Surrogate-model predictions for real and hypothetical materials (not first-principles results)

formula; symmetry; method; static dielectric constant
AgBiS2; P4/nmm; ML-r²SCANh; 136
CaFe2O4-type BaGd2O4; -; ML-GGA-PBEsol; 21.8
PbCrO(AsO3); Pnma; ML-r²SCAN+U and HSE06; 14.2
Ag2MgI4; I-42m; ML-r²SCAN and r²SCAN+rVV10; 5.65